According to ML-r2SCAN+rVV10, C15H20O3 (P-1) has a predicted lowest direct bandgap of 3.82 eV. At the ML-r2SCAN+SOC level, paraelectric caesium dihydrogen phosphate shows a conduction-band spin-splitting coefficient α of 0.0000 eV Å. At the ML-r2SCAN level, Zr4ZnSi7 (I-4m2) shows a 700–1350 nm absorption cross section per volume of a sphere in water in the small-particle limit of 4.20 μm²/μm³. At the ML-r2SCAN+rVV10 shifted to the HSE06 gap level, S8H19AlCl2As2 (P21, No. 4) shows a direct-transition absorption onset at α = 10 × 10⁴ cm⁻¹ of 5.01 eV. According to ML-r2SCAN+rVV10, cesium hexachloroprotactinate(IV) (Fm-3m, No. 225) has a predicted spin-orbit-corrected direct band-gap energy of 1.15 eV. According to ML-r2SCAN, Co3S2 (R32, No. 155) has a Debye temperature from the first moment of the phonon density of states of 474 K. At the ML-r2SCAN+SOC level, C3H4AgN7O (P21, No. 4) shows a r²SCAN bandgap including SOC of 2.98 eV. At the ML-r2SCAN level, Sr4RhSn3 (Pmm2, No. 25) shows a universal anisotropy index A^U of 0.56. At the ML-r2SCAN level, YBiAlRhO6 (P-1) shows a predicted lowest direct bandgap of 1.88 eV. At the ML-r2SCAN+rVV10 level, Fd-3m LaPt2(100) on top of Fm-3m YSe(100) shows a shortest nearest-neighbour distance across the interface of 2.60 Å. At the ML-r2SCAN+SOC level, Ti3Sb3As2PO18 (P-31c, No. 163) shows a conduction-band spin-splitting coefficient α of 0.0000 eV Å. According to ML-r2SCAN, BaSrPtAu (Amm2, No. 38) has an ε2 at 1.25 eV excluding the intraband (Drude) term of 8.5. According to ML-r2SCAN, ScCd (Pmma) has an average sound velocity of 2.69 km s⁻¹. At the ML-r2SCAN+rVV10 level, AcEuBi3 (P-31m, No. 162) shows an intensity reflection coefficient at 633 nm of 46.4 %. At the ML-r2SCAN level, ScVCo4 (F-43m) shows an ε2 at 2 eV excluding the intraband (Drude) term of 27.5. According to ML-r2SCAN, Y2ZnAl2 (C2/m, No. 12) has an ε2 at 1 eV excluding the intraband (Drude) term of 33.7. According to ML-r2SCAN+rVV10, Pm-3m LaAlO3(100) on top of R-3 Ba2BiSbO6(10-14) has an interface dipole Δ of -0.17 eV. According to ML-r2SCAN, Sr2Pd4RuGa3 (P-4m2, No. 115) has a P-wave velocity VP of 4.18 km s⁻¹. According to ML-r2SCAN, SrMg2In2 (I4/mmm, No. 139) has a single-crystal elastic constant C66 of 23.8 GPa. According to ML-r2SCAN+SOC, Ca2BeN2 (I4/mmm, No. 139) has a magnitude of the conduction-band spin splitting of 0.0 meV. At the ML-r2SCAN level, selenium(VI) oxide (P212121, No. 19) shows a largest effective transverse piezoelectric coefficient of a clamped film of 0.207 C/m2. At the ML-r2SCAN+rVV10 level, KTlCdGeTe4 (I222, No. 23) shows a predicted spin-orbit-corrected direct band-gap energy of 1.06 eV. According to ML-r2SCAN+U, RbCo(HCO2)3 (C2/c, No. 15) has a maximum phonon frequency of 3115 1/cm. According to ML-r2SCAN shifted to the HSE06 gap, Cs2Na3IO6 (C2/m, No. 12) has a long-wavelength index of refraction of 1.73. According to ML-r2SCAN, Y12Co35AuB24 (Cmmm, No. 65) has a magnetization of 0.008 T. According to ML-r2SCAN with HSE06 band edges, the O self-interstitial (O_i) in scandium orthoarsenate (P2/c, No. 13) (at the allowed chemical potentials that minimize its formation energy) (remark: further charges may be stable) has a formation energy at the VBM for charge state +1 of 2.43 eV. At the ML-r2SCAN with HSE06 band edges level, a Sb-on-Ge substitution (Sb_Ge) in magnesium metagermanate (C2/c, No. 15) (at the allowed chemical potentials that minimize its formation energy) (remark: further charges may be stable) shows a formation energy at the VBM for charge state -1 of 5.55 eV. At the ML-r2SCAN shifted to the HSE06 gap level, NaTm(SeO4)2 (P-1, No. 2) shows a long-wavelength index of refraction of 1.74. At the ML-r2SCAN+rVV10 level, amorphous Si66H14F13Na7 (mass density 2.011 g cm⁻³) (remark: a learned potential made the glass) shows an avg. bond length of 2.330 Å. According to ML-r2SCAN shifted to the HSE06 gap, Ca3In2GaAs5 (C2, No. 5) has an ideal solar cell efficiency for a 0.5 μm thick absorber with direct absorption only of 26.0 %. According to ML-r2SCAN+rVV10 shifted to the HSE06 gap, Si3H2F3N3S (P1, No. 1) has a static electronic birefringence of 0.114. At the ML-r2SCAN level, Zr3RuAl2N (I4mm, No. 107) shows a single-crystal elastic constant C12 of 111 GPa.